Calculated results with some random noise added

{"formula": "rhombohedral AlLaO3", "case": "N_O defect", "xc": "approximate hybrid DFT (HSE06)", "(+4/+3) thermodynamic transition level below the conduction band edge [eV]": 4.67}
{"formula": "monoclinic ZrO2", "sg": "P21/c", "case": "Sr_Zr–F_i pair", "xc": "approximate hybrid DFT (HSE06)", "remark": "Sr_Zr–F_i(0) can rearrange into a lower defect; the host may rearrange around Sr_Zr–F_i(0); Sr_Zr–F_i(-1) can rearrange into a lower defect; the host may rearrange around Sr_Zr–F_i(-1); Sr_Zr–F_i can rearrange into a lower defect", "(0/-1) thermodynamic transition level above the valence band edge [eV]": 1.14}
{"formula": "α-Al2O3", "sg": "R-3c", "case": "C on O's site next to interstitial Cu", "xc": "approximate hybrid DFT (HSE06)", "remark": "a level of C_O–Cu_i may be missing", "binding energy (energy released on pairing) for C_O⁻¹ + Cu_i⁺¹ → (C_O–Cu_i)⁰ [eV]": 1.68}
{"formula": "c-In2O3", "case": "Hf_In–N_O pair", "xc": "approximate hybrid DFT (HSE06)", "(+1/0) thermodynamic transition level below the conduction band edge [eV]": 1.17}
{"formula": "GaP", "case": "Co interstitial migration, +1 charge state, unpaired electrons: 2", "xc": "approximate DFT (r2SCAN)", "migration barrier in all three dimensions [eV]": 0.44}
{"formula": "diamond-cubic C", "sg": "Fd-3m", "case": "As interstitial migration, +1 charge state, unpaired electrons: 2", "xc": "approximate DFT (r2SCAN)", "remark": "If the spin changes on the way, to 0 unpaired electrons, the barrier in r2SCAN could be as low as 7.98 eV; If the spin changes on the way, to 0 unpaired electrons, the barrier in HSE06 could be as low as 7.86 eV", "migration barrier in all three dimensions [eV]": 8.35}
{"formula": "baddeleyite-type HfO2", "case": "Zr_Hf–H_i pair", "xc": "approximate hybrid DFT (HSE06)", "(+1/-1) thermodynamic transition level below the conduction band edge [eV]": 1.16}
{"formula": "beta-Ga2O3", "case": "Ge_Ga–S_O pair", "xc": "approximate hybrid DFT (HSE06)", "binding energy (energy released on pairing) for Ge_Ga⁺¹ + S_O⁺² → (Ge_Ga–S_O)⁺³ [eV]": -1.06}
{"formula": "MoS2", "sg": "P63/mmc", "case": "F migration by the interstitial mechanism, bulk 2H, charge -1", "xc": "approximate DFT (r2SCAN)", "remark": "r2SCAN's barrier changed by -0.11 eV from the smaller supercell to the larger, so it may not be converged in the cell's size", "migration energy in the (0 0 1) plane [eV]": 0.8}
{"formula": "beta-Si3N4", "case": "Mg_Si–Si_N pair", "xc": "approximate hybrid DFT (HSE06)", "binding energy (energy released on pairing) for Mg_Si⁻² + Si_N⁰ → (Mg_Si–Si_N)⁻² [eV]": 0.34}
{"formula": "diamond cubic Si", "sg": "Fd-3m", "case": "Bi on Si's site next to interstitial Ni", "xc": "approximate hybrid DFT (HSE06)", "binding energy (energy released on pairing) for neutral defects [eV]": 0.38}
{"formula": "GaN", "case": "Li_Ga–P_N pair", "xc": "approximate hybrid DFT (HSE06)", "remark": "Li_Ga–P_N can rearrange into a lower defect", "binding energy (energy released on pairing) for Li_Ga⁻¹ + P_N⁰ → (Li_Ga–P_N)⁻¹ [eV]": 1.11}
{"formula": "GeO2", "sg": "P3121", "case": "C migration by the interstitial mechanism, α-quartz, charge +4", "xc": "approximate hybrid DFT (HSE06)", "remark": "r2SCAN's barrier changed by +0.40 eV from the smaller supercell to the larger, so it may not be converged in the cell's size; In r2SCAN a form with the displaced host atom further from the guest, or the host further rearranged, lies up to 0.3 eV below the lowest compact form", "migration barrier in all three dimensions [eV]": 2.17}
{"formula": "GaSb", "case": "In interstitial migration, +1 charge state", "xc": "approximate DFT (r2SCAN)", "migration barrier in all three dimensions [eV]": 1.76}
{"formula": "3C-SiC", "sg": "F-43m", "case": "Al on Si's site next to Al on Si's site", "xc": "approximate hybrid DFT (HSE06)", "binding energy (energy released on pairing) for Fermi energy at the conduction band edge [eV]": -0.36}
{"formula": "monoclinic ordered Hf0.5Zr0.5O2", "sg": "Pc", "case": "Ga_Hf–N_O pair, alloy with ordered site occupancy", "xc": "approximate hybrid DFT (HSE06)", "binding energy (energy released on pairing) for Ga_Hf⁻¹ + N_O⁺³ → (Ga_Hf–N_O)⁺² [eV]": 1.97}
{"formula": "hexagonal BN", "case": "O_N–Si_B pair", "xc": "approximate hybrid DFT (HSE06)", "binding energy (energy released on pairing) for neutral defects [eV]": 2.86}
{"formula": "rutile SnO2", "case": "Ga_Sn–Ta_Sn pair", "xc": "approximate hybrid DFT (HSE06)", "binding energy (energy released on pairing) for Ga_Sn⁻¹ + Ta_Sn⁺¹ → (Ga_Sn–Ta_Sn)⁰ [eV]": 0.59}
{"formula": "sinoite (Si2N2O)", "case": "B_Si–C_N pair", "xc": "approximate hybrid DFT (HSE06)", "remark": "B_Si–C_N can rearrange into a lower defect", "binding energy (energy released on pairing) for B_Si⁻¹ + C_N⁰ → (B_Si–C_N)⁻¹ [eV]": -0.37}
{"formula": "AlN", "case": "Ge_Al–Li_Al pair", "xc": "approximate hybrid DFT (HSE06)", "(0/-1) thermodynamic transition level above the valence band edge [eV]": 1.17}
{"formula": "ordered zincblende In0.5Ga0.5As", "sg": "P-4m2", "case": "Sn interstitial migration, +2 charge state", "xc": "approximate DFT (r2SCAN)", "remark": "In r2SCAN a form with the displaced host atom further from the guest, or the host further rearranged, lies up to 0.1 eV below the lowest compact form", "migration energy in the (0 0 1) plane [eV]": 0.8}
{"formula": "wurtzite ZnO", "sg": "P63mc", "case": "S on O's site next to interstitial Zn", "xc": "approximate hybrid DFT (HSE06)", "binding energy (energy released on pairing) for S_O⁰ + Zn_i⁺² → (S_O–Zn_i)⁺² [eV]": 0.47}
{"formula": "tetragonal TiSrO3", "sg": "I4/mcm", "case": "Mn interstitial migration, +3 charge state, unpaired electrons: 4", "xc": "approximate DFT (r2SCAN)", "migration barrier in all three dimensions [eV]": 1.51}
{"formula": "hafnon (HfSiO4)", "case": "V_Si defect", "xc": "approximate hybrid DFT (HSE06)", "remark": "v_Si(+2) can rearrange into a lower defect; the host may rearrange around v_Si(+2); v_Si(0) can rearrange into a lower defect; v_Si can rearrange into a lower defect", "(+2/0) thermodynamic transition level above the valence band edge [eV]": 0.67}